Estimated by a model fitted to DFT

I41/amd Sn(110) on C2/m Ni3Sn4(100); ML-estimated r²SCAN+rVV10; work of separation: 2.5 J/m²
Pm-3n W(100) on R-3m Bi2Se3(0001); ML-estimated r²SCAN+rVV10 (remark: this method failed a lab check: work of separation); work of separation: 2.3 J/m²
tetragonal BaTiO₃(100) on BaAgP(101̄0); ML-estimated r²SCAN+rVV10; work of separation: 0.7 J/m²
HfSi₂(010) on Cu(110); ML-estimated r²SCAN+rVV10; work of separation: 3.9 J/m²
Ti₆O(101̄0) on TaSi₂(101̄1); ML-estimated r²SCAN+rVV10; work of separation: 4.7 J/m²
AgScSe₂(101̄4) on K₂Se₃(010); ML-estimated r²SCAN+rVV10; work of separation: 0.8 J/m²
fcc Co(110) on hexagonal GaN(112̄0); ML-estimated r²SCAN+rVV10 (remark: this method failed a lab check: work of separation); work of separation: 2.3 J/m²
ScSe(100) on AgBr(100); ML-estimated r²SCAN+rVV10 (remark: this method failed a lab check: work of separation); work of separation: 0.5 J/m²
P63/mmc V2AlC(0001) on C2/m SrBi2O4(100); ML-estimated r²SCAN+rVV10 (remark: this method failed a lab check: work of separation); work of separation: 1.8 J/m²
monoclinic MoO₂(101̄) on Au(111); ML-estimated r²SCAN+rVV10; work of separation: 0.6 J/m²
AuSn(101̄0) on CrB(010); ML-estimated r²SCAN+rVV10; work of separation: 2.7 J/m²
NiGe(001) on Ba₂OTe(001); ML-estimated r²SCAN+rVV10 (remark: this method failed a lab check: work of separation); work of separation: 0.6 J/m²
BaCu₂O₂(001) on CeO₂(110); ML-estimated r²SCAN+rVV10; work of separation: 1.3 J/m²
P42/mnm V8N(110) on I-42d ZnSnSb2(110); ML-estimated r²SCAN+rVV10 (remark: this method failed a lab check: work of separation); work of separation: 3 J/m²
LaCd(100) on FePt(101); ML-estimated r²SCAN+rVV10; work of separation: 3.3 J/m²
NiAs(101̄1) on BaAg₂(121); ML-estimated r²SCAN+rVV10; work of separation: 1.6 J/m²